Estimates, from a fitted model

# ML-estimated atomic volume Ω [Å³]; ML-estimated formation enthalpy [eV/atom]
UH2IO3F3 15.46 -2.1
Th₂YbB₁₀ 11.16 -0.66
USO₄ 14.61 -2.5
CaU₀.₁Mg₁.₉ 28.9 -0.11
ScUAg₃Ge₃ 19.05 -0.36
Th₂Sb₄Ir₃ 22.6 -0.9
GdO₁₀Pu₆Si 15.24 -3.4
O₁₆TeThV₄Zn₂ 13.71 -2.4
ThPd₂ 20.3 -0.9
UK13C2Pd2NO12 19.31 -1.7
YTh 33.0 -0.04
Rb₂U₃Br₄O₂₀ (P1̄) 17.03 -1.5
ThNBr 21.6 -2.2
BPPt₂S₁₂Th₂ 22.8 -1.0
Na₂ThSi₇O₁₇ 13.31 -3.2
Th₂Au₀.₉₇Pt₀.₀₃ 27.7 -0.49